Rough figures, taken from calculations and perturbed at random.

The predicted (+4/0) transition level above the valence band for N on O's site in rutile GeO2 (P42/mnm) (remark: the host may rearrange around N_O(+4)), using approximate r2SCAN, is about -1.12 eV.
Approximate HSE06 puts the (-1/-2) double acceptor level above the valence band for the O vacancy in monoclinic ZrO2 (P21/c, No. 14) (remark: at or just beyond a band edge in HSE06) at 5.43 eV.
Approximate HSE06 predicts the (+1/-1) transition level above the valence band for Si on B's site in BN (F-43m) to be 5.54 eV.
Question: For a B substitutional on Ga neighboring a F substitutional on N in GaN, what is the (+2/0) transition level above the valence band in approximate r2SCAN? Answer: about 1.8 eV.
With exchange and correlation described by approximate r2SCAN, the (+1/0) donor level above the valence band for Pt on Si's site next to interstitial H in diamond cubic Si (Fd-3m) is about 0.0 eV.
For an O substitutional on N neighboring a H interstitial in c-BN, we find the approximate PBE0 (+2/0) transition level above the valence band to be 3.08 eV.
For reference, the approximate PBE0 (+2/0) transition level above the valence band for a Mg substitutional on Hf neighboring the O vacancy in monoclinic HfO2 (remark: the host may rearrange around Mg_Hf–v_O(+2)) is 1.20 eV.
The approximate PBE0 number for the (+1/-2) transition level above the valence band of a Sn substitutional on Ga neighboring the Ga vacancy in InGaZnO4 (P2/m, No. 10, ordered alloy structure) (remark: the host may rearrange around Sn_Ga–v_Ga(+1)) is 1.7 eV.
We consider a La substitutional on Hf neighboring a Si antisite on the Hf site in HfSiO4 (I41/amd, No. 141), for which the approximate PBE0 (0/-1) acceptor level above the valence band is 1.41 eV.
Within the approximate r2SCAN approximation, the (+4/+3) transition level above the valence band for Hf on In's site next to W on In's site in bixbyite In2O3 (Ia-3) (remark: Hf_In–W_In(+4) may not be converged) takes the value about 1.62 eV.
Based on approximate r2SCAN, the (0/-1) acceptor level above the valence band for a La substitutional on Hf neighboring a Zr substitutional on Hf in HfO2 (Pca21, No. 29) is estimated at 0.23 eV.
Next is a F substitutional on O neighboring the Al vacancy in rhombohedral LaAlO3 (R-3c, No. 167) (remark: the host may rearrange around F_O–v_Al(+1)), where approximate PBE0 puts the (+1/-2) transition level above the valence band at about 1.31 eV.
Modelling an As substitutional on Si neighboring a B substitutional on Si in α-quartz SiO2 (remark: the host may rearrange around As_Si–B_Si(-2)) with approximate HSE06, one finds that the (0/-2) transition level above the valence band is 5.60 eV.
For a Sc substitutional on Hf neighboring the O vacancy in monoclinic HfO2 (P21/c, No. 14), the (+2/+1) double donor level above the valence band expected from approximate HSE06 is about 0.65 eV.
For a system consisting of a Ca substitutional on Al neighboring a Si substitutional on Al in α-Al2O3 (R-3c, No. 167), the approximate PBE0 (+2/+1) double donor level above the valence band is 0.62 eV.
Evaluating the (0/-1) acceptor level above the valence band for a Hf substitutional on Si neighboring a Hf substitutional on Si in beta-Si3N4 with approximate PBE0 gives about 4.3 eV.
The approximate r2SCAN (-1/-2) double acceptor level above the valence band for O on P's site next to a vacancy of In in zinc-blende InP (F-43m) (remark: O_P–v_In can rearrange into a lower defect) is about 0.81 eV.
